Values estimated by a neural network for known or invented materials (not calculations)

RhOCl (space group P63mc), Cl vacancy, in the growth that favours it most by ML-r2SCAN with HSE06 band edges (remark: further charges may be stable) -> formation energy with the Fermi level at midgap 1.67 eV
cubic Cd7ZnTe8 (space group F-43m), substitutional As on the Te site by an ML model of the study of a defect (r2SCAN+rVV10, against HSE06's band edges) (remark: further charges may be stable) -> mid-gap defect formation energy in the most favourable chemical-potential limit 0.44 eV
monoclinic Ba2Ca4Mg2Zn3Te7S4 (space group P2_1), Zn vacancy defect, in the growth that favours it most by ML-r2SCAN with HSE06 band edges (remark: further charges may be stable) -> formation energy with the Fermi level at midgap 0.47 eV
triclinic Ge4SeS3 (space group P-1), substitutional Ni on the Ge site by an ML model of the study of a defect (r2SCAN+rVV10, against HSE06's band edges) (remark: further charges may be stable) -> mid-gap defect formation energy in the most favourable chemical-potential limit 1.09 eV
orthorhombic AgInS2 (space group Pnma), antisite Ag on the S sublattice by an ML model of the study of a defect (r2SCAN, against HSE06's band edges) (remark: further charges may be stable) -> mid-gap defect formation energy in the most favourable chemical-potential limit 0.88 eV
monoclinic Mg3ZnO4 (space group C2/m), native Mg interstitial, in the growth that favours it most by ML-r2SCAN with HSE06 band edges (remark: further charges may be stable) -> formation energy with the Fermi level at midgap 5.73 eV
orthorhombic CaYLiTeSe2 (space group Cmcm), Y vacancy defect, in the growth that favours it most by ML-r2SCAN+rVV10 with HSE06 band edges (remark: further charges may be stable) -> formation energy with the Fermi level at midgap 2.14 eV
triclinic Bi6Ti3TeO18 (space group P1), substitutional Si on the Bi site, in the growth that favours it most by ML-r2SCAN with HSE06 band edges (remark: further charges may be stable) -> formation energy with the Fermi level at midgap 2.22 eV
triclinic K2PbO2 (space group P-1), substitutional Sn on the O site by an ML model of the study of a defect (r2SCAN, against HSE06's band edges, with one trapped carrier's self-interaction removed) (remark: further charges may be stable) -> mid-gap defect formation energy in the most favourable chemical-potential limit 3.75 eV
monoclinic Lu5Ga5Cu2Se8S8 (space group C2), interstitial K atom, in the growth that favours it most by ML-r2SCAN+rVV10 with HSE06 band edges (remark: further charges may be stable) -> formation energy with the Fermi level at midgap 1.74 eV
tetragonal ThOSe (space group P4/nmm), substitutional Ca on the Th site, in the growth that favours it most by ML-r2SCAN with HSE06 band edges (remark: further charges may be stable) -> formation energy with the Fermi level at midgap 0.30 eV
SrNb2O6 (space group Pbcn), Ti on Nb's site, in the growth that favours it most by ML-r2SCAN with HSE06 band edges (remark: further charges may be stable) -> formation energy with the Fermi level at midgap -0.18 eV
Ag2SrGeSe2S2 (space group Pmn21), N on Se's site, in the growth that favours it most by ML-r2SCAN with HSE06 band edges (remark: further charges may be stable) -> formation energy with the Fermi level at midgap 2.82 eV
monoclinic HgP4 (space group P2_1/c), substitutional Si on the P site, in the growth that favours it most by ML-r2SCAN with HSE06 band edges (remark: further charges may be stable) -> formation energy with the Fermi level at midgap 0.49 eV
orthorhombic ZnSb (space group Pbca), substitutional Pm on the Sb site, in the growth that favours it most by ML-r2SCAN with HSE06 band edges (remark: further charges may be stable) -> formation energy with the Fermi level at midgap 2.29 eV
orthorhombic ZnTa2O6 (space group Pbcn), substitutional Co on the Zn site, in the growth that favours it most by ML-r2SCAN with HSE06 band edges (remark: further charges may be stable) -> formation energy with the Fermi level at midgap -0.10 eV
orthorhombic BeSiN2 (space group Pna2_1), antisite Be on the Si sublattice, in the growth that favours it most by ML-r2SCAN with HSE06 band edges (remark: further charges may be stable) -> formation energy with the Fermi level at midgap 1.34 eV
Li2PdO2 (space group Immm), interstitial Mg, in the growth that favours it most by ML-r2SCAN with HSE06 band edges (remark: further charges may be stable) -> formation energy with the Fermi level at midgap 3.86 eV
cubic CdFe2O4 (space group Fd-3m), substitutional Li on the Cd site, in the growth that favours it most by ML-r2SCAN with HSE06 band edges (remark: further charges may be stable) -> formation energy with the Fermi level at midgap 0.39 eV
triclinic Y6Ti3TeO18 (space group P1), Te vacancy defect, in the growth that favours it most by ML-r2SCAN with HSE06 band edges (remark: further charges may be stable) -> formation energy with the Fermi level at midgap 6.40 eV
rhombohedral Bi2SiTe4 (space group R-3m), Si vacancy defect, in the growth that favours it most by ML-r2SCAN+rVV10 with HSE06 band edges (remark: further charges may be stable) -> formation energy with the Fermi level at midgap -0.30 eV
MgSnAsP (space group I212121), Zn on Sn's site by an ML model of the study of a defect (r2SCAN+rVV10, against HSE06's band edges) (remark: further charges may be stable) -> mid-gap defect formation energy in the most favourable chemical-potential limit 1.64 eV
CdZnTe2 (space group P3m1), Fe on Zn's site, in the growth that favours it most by ML-r2SCAN+rVV10 with HSE06 band edges (remark: further charges may be stable) -> formation energy with the Fermi level at midgap 0.36 eV
CuP2Se (space group Pbca), N on Se's site, in the growth that favours it most by ML-r2SCAN+rVV10 with HSE06 band edges (remark: further charges may be stable) -> formation energy with the Fermi level at midgap 2.64 eV
monoclinic AgGeSiP3 (space group Cm), interstitial H atom by an ML model of the study of a defect (r2SCAN, against HSE06's band edges) (remark: further charges may be stable) -> mid-gap defect formation energy in the most favourable chemical-potential limit 1.49 eV
monoclinic In2Ga4Al2SbAs7 (space group Pm), interstitial Cu atom by an ML model of the study of a defect (r2SCAN+rVV10, against HSE06's band edges) (remark: further charges may be stable) -> mid-gap defect formation energy in the most favourable chemical-potential limit 1.45 eV
orthorhombic BaMgO2 (space group Cmcm), substitutional La on the Ba site, in the growth that favours it most by ML-r2SCAN with HSE06 band edges (remark: further charges may be stable) -> formation energy with the Fermi level at midgap -1.09 eV
orthorhombic SrBiO2Br (space group Cmcm), substitutional La on the Sr site, in the growth that favours it most by ML-r2SCAN with HSE06 band edges (remark: further charges may be stable) -> formation energy with the Fermi level at midgap -0.03 eV
monoclinic RbAg3Se2 (space group C2/m), substitutional N on the Se site, in the growth that favours it most by ML-r2SCAN with HSE06 band edges (remark: further charges may be stable) -> formation energy with the Fermi level at midgap 4.47 eV
CsRbS (space group Pnma), Rb vacancy, in the growth that favours it most by ML-r2SCAN+rVV10 with HSE06 band edges (remark: further charges may be stable) -> formation energy with the Fermi level at midgap 0.09 eV
orthorhombic Na2SiP2 (space group Ibam), substitutional Zn on the Si site, in the growth that favours it most by ML-r2SCAN with HSE06 band edges (remark: further charges may be stable) -> formation energy with the Fermi level at midgap 1.05 eV